Estimated by a model fitted to DFT

formula	space group	system	method	migration barrier [eV]
SiC	P63mc	Cl migration by the interstitial mechanism, 4H, charge +3	surrogate r²SCAN	2
bixbyite Sc$_{2}$O$_{3}$	-	interstitial vanadium diffusion, q = +2	surrogate HSE	2.18